Surrogate-model predictions

Formula, Space group, System, Theory, Result
HfO2, Pca21, "F on O's site next to interstitial vanadium (V, which isn't a vacancy)", ML-predicted HSE06, binding energy (positive if they attract) (F_O(-1) + vanadium_i(-2) → F_O–vanadium_i(-3)) 0.85 eV
β-Ga2O3, -, substitutional W on the Ga site adjacent to one Cl atom in an interstitial position, ML-estimated HSE06, binding energy (positive if they attract) (W_Ga(+1) + Cl_i(0) → W_Ga–Cl_i(+1)) 0.54 eV
beta-Si3N4, P63/m, vacancy on the N site paired with a Na_i interstitial, ML-HSE06, fixed-charge binding energy (q = +2) -0.13 eV
alpha-Al2O3, R-3c, 1NN complex of a single Zn atom replacing Al with the S_O substitutional defect, surrogate HSE06, binding energy for all-neutral constituents 1.69 eV